Surrogate-model predictions for possibly hypothetical materials.

Calculations on Pm-3m BaMoO3(100) deposited on Fdd2 Ag2O3(010) with ML-r2SCAN+rVV10 with HSE06 band edges (remark: this method failed a lab check) yield an n-type barrier height of 0.33 eV. With ML-r2SCAN+rVV10 with HSE06 band edges, we obtain for Pm-3m HoRh(110) deposited on P63/mmc Na3As(0001) (remark: this method failed a lab check; 4f levels left out) an n-type barrier height of -0.39 eV. With ML-r2SCAN+rVV10 with HSE06 band edges, we obtain for P63/mmc Cd(0001) on Pnnm Bi2O2S(021) (remark: this method failed a lab check) an n-type barrier height of -0.52 eV. With ML-r2SCAN+rVV10 with HSE06 band edges, we obtain for Pm-3m PrCd(100) deposited on P42/mnm SnO2(100) (remark: this method failed a lab check; 4f levels left out) an n-type barrier height of -0.75 eV. With ML-r2SCAN+rVV10 with HSE06 band edges, we obtain for P63/mmc Ti2AlC(0001) deposited on P4mm BaTiO3(110) (remark: this method failed a lab check) an n-type barrier height of 0.02 eV. With ML-r2SCAN+rVV10 with HSE06 band edges, we obtain for Cmcm NiB(110) deposited on C2/m Sc2Si2O7(010) (remark: this method failed a lab check) an n-type barrier height of 2.55 eV. Calculations on Fm-3m Pd(100) deposited on I-42d CdSiAs2(110) with ML-r2SCAN+rVV10 with HSE06 band edges (remark: this method failed a lab check) yield an n-type barrier height of 0.70 eV. Calculations on I4/mmm SrGa4(112) deposited on Pnma BaCO3(001) with ML-r2SCAN+rVV10 with HSE06 band edges (remark: this method failed a lab check) yield an n-type barrier height of 2.22 eV. With ML-r2SCAN+rVV10 with HSE06 band edges, we obtain for P6/mmm ThNi2(0001) deposited on R-3c Al2O3(0001) (remark: this method failed a lab check) an n-type barrier height of 4.54 eV. Calculations on P63/mmc Re(10-10) deposited on Fd-3m Mg2GeO4(110) with ML-r2SCAN+rVV10 with HSE06 band edges (remark: this method failed a lab check) yield an n-type barrier height of 1.47 eV. Calculations on I41/amd Sn(100) deposited on Pbca ZnAs(100) with ML-r2SCAN+rVV10 with HSE06 band edges (remark: this method failed a lab check) yield an n-type barrier height of 0.80 eV. With ML-r2SCAN+rVV10 with HSE06 band edges, we obtain for Pnma PtSi(100) on Fm-3m CdO(100) (remark: this method failed a lab check) an n-type barrier height of -1.01 eV. Calculations on Fm-3m ThSe(100) on R-3m Bi2Se3(0001) with ML-r2SCAN+rVV10 with HSE06 band edges (remark: this method failed a lab check) yield an n-type barrier height of -0.92 eV. With ML-r2SCAN+rVV10 with HSE06 band edges, we obtain for P-3m1 Ti2O(01-11) deposited on Fm-3m NaI(100) (remark: this method failed a lab check) an n-type barrier height of 0.68 eV. With ML-r2SCAN+rVV10 with HSE06 band edges, we obtain for Fm-3m PtSn2(111) deposited on P21/m V2O5(001) (remark: this method failed a lab check) an n-type barrier height of 0.34 eV. With ML-r2SCAN+rVV10 with HSE06 band edges, we obtain for C2/m Ni3Sn4(20-1) deposited on P63/mmc MoSe2(0001) (remark: this method failed a lab check) an n-type barrier height of 0.51 eV. With ML-r2SCAN+rVV10 with HSE06 band edges, we obtain for P63/mmc La(0001) on F-43m InAs(100) (remark: this method failed a lab check) an n-type barrier height of -0.37 eV. Calculations on Fm-3m Ca(111) deposited on I4/m Ba2CaWO6(110) with ML-r2SCAN+rVV10 with HSE06 band edges (remark: this method failed a lab check) yield an n-type barrier height of 0.16 eV. With ML-r2SCAN+rVV10 with HSE06 band edges, we obtain for Fm-3m ErAs(100) deposited on Fm-3m SrS(100) (remark: this method failed a lab check; 4f levels left out) an n-type barrier height of 1.30 eV. Calculations on P63/mmc Ti2GaN(0001) deposited on P63mc CdSe(10-10) with ML-r2SCAN+rVV10 with HSE06 band edges (remark: this method failed a lab check) yield an n-type barrier height of -0.14 eV. Calculations on Fm-3m LaMg3(111) deposited on Pna21 ZnCl2(110) with ML-r2SCAN+rVV10 with HSE06 band edges (remark: this method failed a lab check) yield an n-type barrier height of 0.96 eV. Calculations on P63/mmc NbSe2(0001) on I4/mmm Ba4As2O(001) with ML-r2SCAN+rVV10 with HSE06 band edges (remark: this method failed a lab check) yield an n-type barrier height of 1.08 eV. With ML-r2SCAN+rVV10 with HSE06 band edges, we obtain for Fm-3m Pd(111) deposited on R-3m LaCuO2(01-12) (remark: this method failed a lab check) an n-type barrier height of 2.14 eV. With ML-r2SCAN+rVV10 with HSE06 band edges, we obtain for C2/m CuAl(10-1) deposited on F-43m GaN(110) (remark: this method failed a lab check) an n-type barrier height of 0.82 eV. With ML-r2SCAN+rVV10 with HSE06 band edges, we obtain for P63/mmc Ti3Al(0001) deposited on P63mc CdSe(11-20) (remark: this method failed a lab check) an n-type barrier height of -0.39 eV. Calculations on Pm-3m Ni3Si(100) deposited on R-3m B6P(10-11), fit 3 with ML-r2SCAN+rVV10 with HSE06 band edges (remark: this method failed a lab check) yield an n-type barrier height of 1.56 eV. With ML-r2SCAN+rVV10 with HSE06 band edges, we obtain for Pm-3m YbIn(110) deposited on R-3m NaLuS2(10-14) (remark: this method failed a lab check) an n-type barrier height of 0.44 eV. With ML-r2SCAN+rVV10 with HSE06 band edges, we obtain for I4/m Ti5Te4(110) deposited on F-43m AlSb(110) (remark: this method failed a lab check) an n-type barrier height of 0.97 eV. Calculations on I4/mmm Pa(101) deposited on Fm-3m LiI(100) with ML-r2SCAN+rVV10 with HSE06 band edges (remark: this method failed a lab check) yield an n-type barrier height of 1.65 eV. Calculations on Cmcm CaTi2O4(001) deposited on Fm-3m LaN(100) with ML-r2SCAN+rVV10 with HSE06 band edges (remark: this method failed a lab check) yield an n-type barrier height of -0.55 eV. With ML-r2SCAN+rVV10 with HSE06 band edges, we obtain for I41md NbAs(001) deposited on Pm-3m CsPbBr3(100) (remark: this method failed a lab check) an n-type barrier height of 0.55 eV. Calculations on Im-3m Ta(110) on P21/c Ba2Bi2O5(100) with ML-r2SCAN+rVV10 with HSE06 band edges (remark: this method failed a lab check) yield an n-type barrier height of 0.65 eV.